compound, symmetry, system, theory, remark, (+/0) donor level above the valence band [eV]
C23H12OS2, "C2, monoclinic", Ni_{H}, ML-r2SCAN with HSE06 band edges, further charges may be stable, 0.39
Sc2O3, "Ia-3, cubic", Ni_{Sc}, ML-r2SCAN with HSE06 band edges, further charges may be stable, 1.44
LaAs2, "P21/c, monoclinic", Ge_{As}, ML-r2SCAN+rVV10 with HSE06 band edges, further charges may be stable, 0.01
YCuTeS, P21/c, S vacancy, ML-DFT-HSE06, further charges may be stable, 0.66
K4Ni3H10, "Cmce, orthorhombic", Fe_{Ni}, ML-DD-RSH-CAM, further charges may be stable, 2.08
Ba2P2S6, "P21/c, monoclinic", As_{S}, ML-DFT-HSE06, further charges may be stable, 1.27
Al4CO4, "Cmc21, orthorhombic", V_{O}, ML-DFT-HSE06, further charges may be stable, 2.23
HfTiO4, P2/c, Nb on Ti's site, ML-r2SCAN with HSE06 band edges, further charges may be stable, 3.85
Li8GePt3O12, P212121, interstitial H, ML-DD-RSH-CAM, further charges may be stable, 3.19
Mg3HgS4, "P-43m, cubic", Al_{Mg}, ML-DD-RSH-CAM, further charges may be stable, 3.76
BaCF, C2/m, F vacancy, ML-DD-RSH-CAM, further charges may be stable, 5.11
K2CrO3, "Cmc21, orthorhombic", K_{i}, ML-r2SCAN with HSE06 band edges, further charges may be stable, 2.57